Surrogate-model predictions

4H-SiC [P6$_3$mc], substitutional titanium impurity at the silicon site complexed with a carbon interstitial (Ti$_{Si}$–C$_{i}$) by ML-DFT-HSE06 => pairing energy for (Ti$_{Si}$-C$_{i}$)[+1] from Ti$_{Si}$[0] + C$_{i}$[+1] (positive if bound) 0.96 eV
monoclinic ZrO$_2$, substitutional beryllium impurity at the zirconium site complexed with the iron interstitial (Be$_{Zr}$–Fe$_{i}$) by ML-estimated DFT-HSE06 (remark: shallow levels aren't counted) => trap level E$_t$ − E$_v$ (-1/-2) 4.37 eV
α-Al$_2$O$_3$ [R-3c], substitutional carbon impurity at the oxygen site complexed with a substitutional sodium impurity at the aluminum site (C$_{O}$–Na$_{Al}$) by ML-estimated DFT-HSE06 => pairing energy for p-type limit, E$_F$ = E$_v$ (positive if bound) 3.17 eV
polar orthorhombic HfO$_2$ [Pca2$_1$], substitutional silicon impurity at the hafnium site complexed with a substitutional tungsten impurity at the hafnium site (Si$_{Hf}$–W$_{Hf}$) by estimated DFT-HSE06 (remark: shallow levels aren't counted) => trap level E$_t$ − E$_v$ (+1/0) 3.74 eV
cuprite Cu$_2$O, interstitial arsenic diffusion, +5 charge state by ML-estimated DFT-r2SCAN => migration barrier 1.15 eV
HfSiO$_4$ [I4$_1$/amd], substitutional aluminum impurity at the silicon site complexed with a substitutional scandium impurity at the silicon site (Al$_{Si}$–Sc$_{Si}$) by ML-DFT-HSE06 (remark: shallow levels aren't counted) => trap level E$_t$ − E$_v$ (+2/+1) 0.12 eV
ZnSe, substitutional silicon impurity at the selenium site complexed with the oxygen interstitial (Si$_{Se}$–O$_{i}$) by ML-DFT-HSE06 (remark: shallow levels aren't counted) => acceptor ionization energy (0/-1) 1.42 eV
hexagonal La2O3 [P-3m1], Ge on La's site next to N on O's site by surrogate DFT-HSE06 (remark: shallow levels aren't counted) => trap level E$_t$ − E$_v$ (+5/+4) 1.52 eV
C [Fd-3m], substitutional selenium atom complexed with the nickel interstitial (Se$_{C}$–Ni$_{i}$) by estimated DFT-HSE06 => pairing energy for E$_F$ = E$_v$ + E$_g$/2 (positive if bound) 1.48 eV
zinc-blende GaP [F-43m], C on Ga's site next to Cd on Ga's site by estimated DFT-HSE06 (remark: shallow levels aren't counted) => acceptor ionization energy (0/-1) 1.93 eV
GaSb, substitutional arsenic impurity at the gallium site complexed with gallium on the antimony site (As$_{Ga}$–Ga$_{Sb}$) by ML-DFT-HSE06 => pairing energy for neutral defects (positive if bound) 1.91 eV
bromellite (BeO), substitutional calcium impurity at the beryllium site complexed with a substitutional iodine impurity at the oxygen site (Ca$_{Be}$–I$_{O}$) by ML-predicted DFT-HSE06 => pairing energy for (Ca$_{Be}$-I$_{O}$)[-1] from Ca$_{Be}$[0] + I$_{O}$[-1] (positive if bound) 1.44 eV